Estimates, from a fitted model

Columns: ML-estimated transverse sound speed [km/sec]; ML-estimated atomic volume [Å³/atom]; ML-estimated bulk modulus [GPa]; ML-estimated thermal conductivity k [W/(m K)]; ML-estimated Debye temperature [K]
DyFe2B2: 3.4, 11.83, 121, 26.5, 470
TiZnNi2Cl2: 2.5, 16.57, 56, 2.59, 280
CoSrAs: 2.5, 22.0, 67, 2.76, 280
K8Mn14.76Cu3.24Sb28: 1.9, 27.7, 34.1, 3.46, 200
hexagonal CaPd3 [No. 194]: 2.2, 17.05, 119, 46.3, 270
Sc0.75Nd0.25: 2.5, 26.9, 48.5, 10.2, 260
Ba0.8Rb0.2Fe2As2: 2.4, 21.0, 63, 2.26, 280
ZnGeO3: 3.2, 10.09, 195, 7.2, 490
SrKSb: 2.0, 38.0, 25.3, 1.45, 200
Ta3NC2: 3.8, 10.89, 350, 47.4, 530
Sr2CdSb2: 2.0, 33.1, 37.4, 0.97, 210
Eu0.83La0.17FeAs2: 2.4, 20.8, 64, 2.20, 260
NbCuSb: 2.5, 17.56, 120, 9.8, 280
Lu2Se5O13: 2.0, 14.64, 37.2, 1.70, 250
Er2Se0.6S2.4O9: 2.5, 14.57, 54, 1.96, 320
Ba0.92Ni4Sb9.22Sn2.78: 2.4, 23.5, 78, 12.9, 260
LuNi0.99Co0.01Sb: 2.6, 20.0, 107, 4.12, 320
La0.03Ho0.97: 1.8, 31.2, 41.1, 9.2, 190
LuNi0.57Co0.43Sb: 2.4, 20.0, 103, 3.15, 280
Si3SnO8: 4.1, 12.40, 98, 7.0, 590
HfCu0.4Ag1.6Te3: 1.5, 26.7, 38.1, 0.497, 150
NiIrPt: 2.4, 13.48, 279, 42.6, 310
Al2Ni3: 3.3, 11.80, 162, 36.5, 470
C0.1Zr0.9N0.97: 4.9, 11.76, 245, 44.0, 600
Pd0.95Ga0.05: 2.0, 14.82, 191, 52, 270
OsPd3C2: 2.5, 12.09, 225, 15.7, 310
Ho3Cd2Au6: 1.5, 20.3, 102, 23.4, 180
LuNiP: 2.8, 15.78, 131, 13.0, 340
hexagonal As7Mg3Na9Pr2 [No. 174]: 2.6, 24.2, 38.4, 1.31, 300
hexagonal AlCN2 [No. 194]: 5.2, 10.25, 119, 13.7, 700
MgGe0.95Si0.05O3: 4.7, 9.77, 184, 7.9, 710
Ni0.97LuSbCo0.03 [F-43m]: 2.6, 20.0, 107, 3.82, 310